Estimates, from a fitted model

# ML-estimated highest phonon frequency [cm-1]; ML-estimated thermal conductivity [W/mK]; ML-estimated modulus of compression [GPa]; ML-estimated formation energy [eV/atom]; ML-estimated hardness H [GPa]
KBi is 130 4.20 16.6 -0.44 0.53
HCuBrO is 2500 3.16 33.1 -0.78 2.15
Y2MgSnO6 is 670 4.12 159 -3.20 9.2
VRuO4 is 800 7.8 171 -1.78 10.8
K5CrBr8 is 220 0.69 15.2 -1.74 0.55
Lu7S is 250 6.5 58 -0.55 1.98
AlAs0.84P0.16 is 420 24.6 76 -0.64 6.1
BiBrCl8 (space group P41) is 450 0.67 9.6 -0.43 0.72
Bi2Zn0.6Mg0.4GeS6 is 410 0.73 39.3 -0.54 2.00
ordered Si0.5Ge0.5O2 is 1100 8.1 45.4 -2.56 9.5
Y3AlGa is 270 2.30 61 -0.54 3.97
H6Pb7Br is 1100 5.8 28.9 0.03 0.78
Ru0.134Rh0.536Se2 is 280 2.26 89 -0.43 5.0
K2MoF6 is 620 2.11 26.5 -2.92 2.15
Cr0.04Pb0.96Te0.75Se0.25 is 49 1.29 42.4 -0.38 0.455
Sr6Y6AlGa3S21 is 420 1.28 58 -2.07 3.63
H7RuC2BrO8 is 3700 1.60 23.6 -1.01 1.79
EuBe2N2 is 840 12.8 119 -1.28 12.6
Si2.8Ge0.2N4 is 1100 33.1 239 -1.18 26.8
NbGe3AgS9 is 480 1.23 28.2 -0.54 2.60
Er4Si2Ge3O16 is 1000 3.74 166 -3.13 9.4
GdCr4Fe3O12 is 700 5.3 211 -2.32 13.5
NaClN2 is 1500 1.89 18.0 -0.65 0.57
TeHg2O is 400 0.72 55 -0.33 0.72